# Properties predicted by machine learning for real and hypothetical materials (not first-principles results)

FeGe/Si(110) contact | ML-r2SCAN with HSE06 band edges (remark: this method failed a lab check) | electron barrier height: 0.45 eV
MoPt2Si3 on AlGaN2(0001) | ML-r2SCAN with HSE06 band edges (remark: this method failed a lab check) | electron barrier height: 1.47 eV
Sc5Si3/SiGe(110) contact | ML-r2SCAN with HSE06 band edges (remark: this method failed a lab check) | electron barrier height: 0.48 eV
Ta2Ni/AlN(000-1) contact | ML-r2SCAN with HSE06 band edges (remark: this method failed a lab check) | electron barrier height: 2.34 eV
LaSi2/CdSe(0001) contact | ML-r2SCAN with HSE06 band edges (remark: this method failed a lab check) | electron barrier height: -0.55 eV
Au3In/ZnO(10-10) contact | ML-r2SCAN with HSE06 band edges (remark: this method failed a lab check) | electron barrier height: 0.03 eV
FeCo2Al/InAlP2(001) contact | ML-r2SCAN with HSE06 band edges (remark: this method failed a lab check) | electron barrier height: 1.03 eV
NbRh/CdTe(110) contact | ML-r2SCAN with HSE06 band edges (remark: this method failed a lab check) | electron barrier height: 0.04 eV
FeGe/Si(001) contact, with segregated Li | ML-r2SCAN with HSE06 band edges (remark: this method failed a lab check) | electron barrier height: 0.38 eV
AuGa/α-Ga2O3(0001) contact | ML-r2SCAN with HSE06 band edges (remark: this method failed a lab check) | electron barrier height: 1.01 eV
HfSn/SiGe(001) contact | ML-r2SCAN with HSE06 band edges (remark: this method failed a lab check) | electron barrier height: 0.53 eV
Au3Cu/ZnS(110) contact | ML-r2SCAN with HSE06 band edges (remark: this method failed a lab check) | electron barrier height: 1.72 eV
YPt2/β-Ga2O3(001) contact | ML-r2SCAN with HSE06 band edges (remark: this method failed a lab check) | electron barrier height: 0.11 eV
LaS/O-terminated diamond(110) contact | ML-r2SCAN with HSE06 band edges (remark: this method failed a lab check) | electron barrier height: 3.31 eV
HfPt3/AlP(001) contact | ML-r2SCAN with HSE06 band edges (remark: this method failed a lab check) | electron barrier height: 0.73 eV
Nb2Se3/GaP(001) contact | ML-r2SCAN with HSE06 band edges (remark: this method failed a lab check) | electron barrier height: 1.27 eV